Q: What does ML-HSE06 give for interstitial K in KLaTe2 [Fd-3m] (remark: further charges may be stable)?
A: The transition level above valence band (+1/0) is 2.07 eV.

Q: What does ML-r2SCAN with HSE06 band edges give for O vacancy in Sr2HfGeO6 [Fm-3m] (remark: further charges may be stable)?
A: The transition level above valence band (+1/0) is 3.19 eV.

Task: estimate the ML-r2SCAN with HSE06 band edges result for Ge on Cd's site in Cd2GeSiP4 [I-4] (remark: further charges may be stable).
Answer: transition level above valence band (+1/0) 1.12 eV

Task: estimate the ML-HSE06 result for N on S's site in BiIrS [P213] (remark: further charges may be stable).
Answer: transition level above valence band (+1/0) 0.42 eV

Q: What does ML-r2SCAN with HSE06 band edges give for the V_{O} defect in OsSbO4 [P21/m] (remark: further charges may be stable)?
A: The transition level above valence band (+1/0) is 0.73 eV.

Q: What does ML-HSE06 give for the Rh_{Zr} defect in ZrSnS3 [Pnma] (remark: further charges may be stable)?
A: The transition level above valence band (+1/0) is 0.16 eV.

Task: estimate the ML-r2SCAN+rVV10 with HSE06 band edges result for the Te_{I} defect in ZrI2 [P21/m] (remark: further charges may be stable).
Answer: transition level above valence band (+1/0) 0.07 eV

Q: What does ML-HSE06 give for the Mn_{Ni} defect in Mg4Ni2Sn3O12 [Imma] (remark: further charges may be stable)?
A: The transition level above valence band (+1/0) is 1.88 eV.

Q: What does ML-HSE06 give for Nb on W's site in KBaBiWO6 [R3] (remark: further charges may be stable)?
A: The transition level above valence band (+1/0) is 0.25 eV.

Task: estimate the ML-r2SCAN with HSE06 band edges result for Fe on Ga's site in LiZn2GaS4 [I-4] (remark: further charges may be stable).
Answer: transition level above valence band (+1/0) 0.32 eV

Q: What does ML-r2SCAN+rVV10 with HSE06 band edges give for the H_{i} defect in MgMoTeO6 [P21212] (remark: further charges may be stable)?
A: The transition level above valence band (+1/0) is 3.00 eV.

Task: estimate the ML-r2SCAN with HSE06 band edges result for the V_{Se} defect in CsNa2BSe3 [Pmmn] (remark: further charges may be stable).
Answer: transition level above valence band (+1/0) 1.51 eV